Surrogate-model predictions

According to ML-estimated HSE06, a Fe substitutional on Mg paired with Cl at an interstitial site in magnesium oxide MgO in Fm-3m has a pair binding energy (Fe(Mg)^{×} + Cl(i)^{×} -> (Fe(Mg)–Cl(i))^{×}, positive if bound) of 0.87 eV.